| Compound | Space group | System | Theory | Remark | Result |
|---|---|---|---|---|---|
| cubic Ca6ZrO8 | Fm-3m | - | ML-r²SCAN+rVV10 | - | phonon contribution to the Helmholtz free energy (T = 298 K) 33 meV atom⁻¹ |
| Ba3BeRu2O9 | C2/m | Ru vacancy, in the growth that favours it most | ML-r²SCAN with HSE06 band edges | further charges may be stable | ΔEf(q = -1) with the Fermi energy at the VBM 5.18 eV |